Machine-learning estimates for materials that may not exist (not simulated directly):

| Formula | Symmetry | System | Method | Remark | Ionization energy [eV] |
|---|---|---|---|---|---|
| (011)-oriented ScBeRbO3 surface | P2_1/m | from the bulk band edges | ML-DFT-r2SCAN | - | 4.12 |
| (101)-oriented MgCu2SiTe4 surface | I-4 | from the bulk band edges | ML-r²SCAN+rVV10 | - | 5.07 |
| (100)-oriented BiPbCs surface | P2_12_12_1 | from the bulk band edges | ML-DFT-r2SCAN | - | 3.13 |
| (001)-oriented TiHfBa2N4 surface | P4mm | from the bulk band edges | ML-DFT-r2SCAN | - | 1.98 |
| (001)-oriented WSr3N3 surface | Cmcm | from the bulk band edges | ML-DFT-r2SCAN | - | 2.75 |
| (001)-oriented TlS surface | I4/mcm | from the bulk band edges | ML-DFT-HSE06 | - | 5.02 |
| Sr2InAlO5 | Cmc21 | (100) surface, from the bulk band edges | ML-DFT-HSE06 | - | 5.89 |
| (111)-oriented Na2MgS2O8 surface | C2/c | from the bulk band edges | ML-DFT-HSE06 | - | 7.69 |
| (130)-oriented Ga2Ge2S7 surface | Imm2 | from the bulk band edges | ML-DFT-HSE06 | - | 6.84 |
| (210)-oriented MoMgYLiO6 surface | P2_1 | from the bulk band edges | ML-DFT-HSE06 | - | 8.21 |
| (001)-oriented WB26N27 surface | Cm | from the bulk band edges | ML-DFT-HSE06 | - | 4.83 |
| (111)-oriented CdCa2O3 surface | Fddd | from the bulk band edges | ML-DFT-HSE06 | - | 4.98 |
| (10-1)-oriented Ag5LaSr2S6 surface | C2/m | from the bulk band edges | ML-DFT-r2SCAN | - | 4.91 |
| (101)-oriented AlRaH5 surface | Pna2_1 | from the bulk band edges | ML-DFT-r2SCAN | - | 5.09 |
| NaPdRhO4 | Imma | (011) surface, from the bulk band edges | ML-DFT-r2SCAN | - | 3.57 |
| Ca2InGaO5 | P63/mmc | (11-20) surface, from the bulk band edges | ML-DFT-r2SCAN | - | 5.30 |
| (100)-oriented Cr3Li4Sr3Br2O13 surface | Fmm2 | from the bulk band edges | ML-DFT-r2SCAN | - | 6.37 |
| (100)-oriented ZrPrNaO4 surface | P4/nmm | from the bulk band edges | ML-DFT-HSE06 | 4f levels left out | 5.61 |
| (101)-oriented GaMg2KS4 surface | I-42m | from the bulk band edges | ML-DFT-HSE06 | - | 5.73 |
| (010)-oriented CdTlAsS3 surface | Cmce | from the bulk band edges | ML-DFT-HSE06 | - | 5.31 |
| Sr2SiSe4 | P21/m | (011) surface, from the bulk band edges | ML-DFT-HSE06 | - | 5.06 |
| SrF2 | Fm-3m | (331) surface, from the bulk band edges | ML-DFT-HSE06 | - | 8.74 |
| (102)-oriented SbAsS3 surface | Pnma | from the bulk band edges | ML-DFT-HSE06 | - | 5.89 |
| Rb2TiSi3O9 | P63/m | (10-10) surface, from the bulk band edges | ML-DFT-r2SCAN | - | 6.49 |
| MoPoTe | P63mc | (20-21) surface, from the bulk band edges | ML-DFT-HSE06 | - | 4.92 |
| (01-1)-oriented ZnP4O11 surface | P-1 | from the bulk band edges | ML-DFT-r2SCAN | - | 9.53 |
| BaCu2O2 | I41/amd | (001) surface, from the bulk band edges | ML-DFT-HSE06 | - | 3.99 |
| (001)-oriented CuSi2O5 surface | Pnma | from the bulk band edges | ML-DFT-r2SCAN | - | 7.28 |
| TlAl(CO3)2 | R-3 | (0001) surface, from the bulk band edges | ML-DFT-HSE06 | - | 6.34 |
| Dy5(BO3)2F9 | C2/c | (10-1) surface, from the bulk band edges | ML-DFT-HSE06 | 4f levels left out | 8.56 |
| (112)-oriented SnMgBa3N4 surface | Pnna | from the bulk band edges | ML-DFT-r2SCAN | - | 2.60 |
| (100)-oriented Al2GeO5 surface | Cmcm | from the bulk band edges | ML-DFT-HSE06 | - | 7.90 |